Estimates for ideal, clean interfaces

formula & functional & remark & result \\
\hline
R-3m LiPb(11-20) on Pm-3m FeRh(110) & ML-r2SCAN+rVV10 & - & work of interfacial separation 2.08 J/m^2 \\
I4/mmm VNi3(101) on P63/mmc NiSb(10-11) & ML-r2SCAN+rVV10 & - & work of interfacial separation 3.94 J/m^2 \\
hexagonal Ti$_2$AlC(0001) with a CsCl-type YAg(111) overlayer & ML-r2SCAN+rVV10 & - & work of interfacial separation 3.02 J/m^2 \\
hexagonal NbB$_2$(10$\bar{1}$1) with a CsCl-type YAg(110) overlayer & ML-r2SCAN+rVV10 & - & work of interfacial separation 2.76 J/m^2 \\
cubic Ta$_3$Al$_2$C(100) with a cubic YZn(100) overlayer & ML-r2SCAN+rVV10 & - & work of interfacial separation 3.58 J/m^2 \\
monoclinic SrBi$_2$O$_4$(100) with a hexagonal TaB$_2$(10$\bar{1}$1) overlayer & ML-r2SCAN+rVV10 & this method failed a lab check: work of separation & work of interfacial separation 0.73 J/m^2 \\
orthorhombic K$_2$SO$_4$(001) with a hexagonal Sr(10$\bar{1}$0) overlayer & ML-r2SCAN+rVV10 & this method failed a lab check: work of separation & work of interfacial separation 0.47 J/m^2 \\
cubic CeO$_2$(111) with a M-GdNbO$_4$(22$\bar{1}$) overlayer & ML-r2SCAN+rVV10 & - & work of interfacial separation 1.5 J/m^2 \\
hexagonal YSi$_2$(11$\bar{2}$0) with a cubic Ca(111) overlayer & ML-r2SCAN+rVV10 & - & work of interfacial separation 1.81 J/m^2 \\
tetragonal NbAs(103) with a hexagonal NbN(10$\bar{1}$2) overlayer & ML-r2SCAN+rVV10 & - & work of interfacial separation 3.06 J/m^2 \\
Fm-3m NaCl(100) on R-3m CdCl2(0001) & ML-r2SCAN+rVV10 & - & work of interfacial separation 0.17 J/m^2 \\
hexagonal InGaO$_3$(10$\bar{1}$0) with an InSe(0001) [P6$_3$/mmc] overlayer & ML-r2SCAN+rVV10 & - & work of interfacial separation 0.31 J/m^2 \\
Pm-3m LaSn3(110) on Fm-3m Ir2P(110) & ML-r2SCAN+rVV10 & - & work of interfacial separation 2.78 J/m^2 \\
trigonal Ge$_2$Sb$_2$Te$_5$(0001) with a chalcopyrite AgGaTe$_2$(110) overlayer & ML-r2SCAN+rVV10 & - & work of interfacial separation 0.2 J/m^2 \\
orthorhombic NiSi(001) with an orthorhombic ScSi(111) overlayer & ML-r2SCAN+rVV10 & - & work of interfacial separation 2.83 J/m^2 \\
cubic InP(111)B with a cubic CdS(111)A overlayer & ML-r2SCAN+rVV10 & - & work of interfacial separation 1.71 J/m^2 \\
Pnma SrCO3(101) on P21/m TiS3(001) & ML-r2SCAN+rVV10 & - & work of interfacial separation 0.27 J/m^2 \\
cubic perovskite RbCaF$_3$(100) with a cubic CaTe(100) overlayer & ML-r2SCAN+rVV10 & - & work of interfacial separation 0.76 J/m^2 \\
Zr(0001)/HfSiO$_4$(100) (zircon structure) & ML-r2SCAN+rVV10 & this method failed a lab check: a work of adhesion's change between two substrates & work of separation (WoS) 1.73 J/m^2 \\
tetragonal Ta$_4$N$_5$(001) with a hexagonal TiSe(10$\bar{1}$0) overlayer & ML-r2SCAN+rVV10 & - & work of interfacial separation 1.1 J/m^2 \\
Mg(0001) on Nb2C(01−12) (anti-CdI2 structure) & ML-r2SCAN+rVV10 & this method has passed no lab check, and failed one on pairs that react & work of separation (WoS) 2.3 J/m^2 \\
orthorhombic SnS(100) with a cubic YB$_6$(110) overlayer & ML-r2SCAN+rVV10 & this method failed a lab check: work of separation & work of interfacial separation 0.86 J/m^2 \\
orthorhombic Cu$_3$Ge(100) with a tetragonal Sn(110) overlayer & ML-r2SCAN+rVV10 & - & work of interfacial separation 1.67 J/m^2 \\
CsCl-type TiRe(111) with a hexagonal BaAg$_5$(0001) overlayer & ML-r2SCAN+rVV10 & - & work of interfacial separation 2.7 J/m^2 \\